Surrogate-model predictions for materials that may not exist.

La$_{0.49}$Ti$_{0.47}$Zr$_{0.04}$O$_{1.755}$ glass; ML-r²SCAN+rVV10 (remark: a learned potential made the glass); formation energy: -3.6 eV/atom
amorphous Ge17Sb4Se79; ML-r²SCAN+rVV10 (remark: a learned potential made the glass); formation energy: -0.1 eV/atom
Si$_{0.56}$Y$_{0.28}$Zr$_{0.16}$O$_{1.86}$ glass; ML-r²SCAN+rVV10 (remark: a learned potential made the glass); formation energy: -3.3 eV/atom
amorphous Si83N11Sn6 oxide; ML-r²SCAN+rVV10 (remark: a learned potential made the glass); formation energy: -2.7 eV/atom
non-crystalline C$_{38}$Y$_{62}$ (density 2.637 g/cm³); ML-r²SCAN+rVV10 (remark: a learned potential made the glass); formation energy: -0.1 eV/atom
amorphous Sn71Si18W11 oxide; ML-r²SCAN+rVV10 (remark: a learned potential made the glass); formation energy: -2.0 eV/atom
Zn$_{0.43}$In$_{0.35}$Sn$_{0.22}$O$_{1.395}$ glass; ML-r²SCAN+rVV10 (remark: a learned potential made the glass); formation energy: -1.7 eV/atom
Si$_{0.7}$W$_{0.24}$Ta$_{0.06}$O$_{2.27}$ glass; ML-r²SCAN+rVV10 (remark: a learned potential made the glass); formation energy: -2.7 eV/atom
amorphous Al37Sn31B19Ga13 oxide; ML-r²SCAN+rVV10 (remark: a learned potential made the glass); formation energy: -2.4 eV/atom
Ga$_{0.69}$La$_{0.19}$Hf$_{0.12}$O$_{1.56}$ glass; ML-r²SCAN+rVV10 (remark: a learned potential made the glass); formation energy: -2.6 eV/atom
Ge$_{10}$Sb$_{37}$Se$_{53}$ glass; ML-r²SCAN+rVV10 (remark: a learned potential made the glass); formation energy: -0.1 eV/atom
amorphous Ir79Si21 oxide; ML-r²SCAN+rVV10 (remark: a learned potential made the glass); formation energy: -1.6 eV/atom